The following values are all machine-learning estimates of the named functional's results, rather than calculations or measurements. Some random noise has been added.

For Ir(001) bonded to rhenium trioxide-type ReO3(110) with 13.5 atoms of F per square nanometre in between (remark: this method has passed no lab check, and failed one on pairs that react), the surrogate r2SCAN+rVV10 relaxed work of separation (impurity left on the energetically preferred surface) is 1.3 J/m².
For the impurity-modified work of separation for N-ended Ta2N(11-21) (ε-Fe2N structure) covered first with 6.9e14 O atoms per square centimetre and then with Ca(111) (remark: not checked against measurements), the surrogate r2SCAN value is 1.4 J/m².
Surrogate r2SCAN+rVV10 interfacial work of separation (both surfaces relaxed, impurity retained by the one that binds it more strongly) for Si-ended La2SiO5(010) (X1 oxyorthosilicate structure) covered first with F at 10.5 atoms per nm² and then with Nb(110) (remark: this method failed a lab check: a work of adhesion's change between two substrates): about 1.1 J/m2.
Using surrogate r2SCAN+rVV10, we find that the relaxed separation work (lower of the values for leaving the impurity on the film or on the substrate) for a film of Tl(0001) on rock salt-type TiC(001) with N at an areal density of 5.4 nm^-2 at the interface (remark: this method has passed no lab check, and failed one on pairs that react) is 0.97 J/m².
